Machine-learning estimates, not calculations

Pnnm CaCl2(110) on Fm-3m BaF2(110) was studied in ML-estimated r2SCAN+rVV10, where its work of separation equals 0.4 J/m².
Within ML-estimated r2SCAN+rVV10, ZrMo2(110) (Fd-3m) covered by ThTe(110) (Pm-3m) is found to have a work of separation of 2.8 J/m².